silicon aluminum oxynitride glass (Si0.56Al0.44O1.317N0.309) | ML-HSE06 (remark: a learned potential made the glass) | estimated bandgap energy with band tails included 4.72 eV
amorphous Ge56Si21Se23 | ML-r²SCAN+D3 (remark: a learned potential made the glass) | estimated E_gap (excl. tail states) 1.40 eV
amorphous Te39Ge61 | ML-r²SCAN+D3 (remark: a learned potential made the glass) | estimated E_gap (excl. tail states) 1.02 eV
silicon scandium tantalum oxynitride glass (Si0.5Sc0.3Ta0.2O1.3N0.433) | ML-HSE06 (remark: a learned potential made the glass) | estimated bandgap energy with band tails included 3.98 eV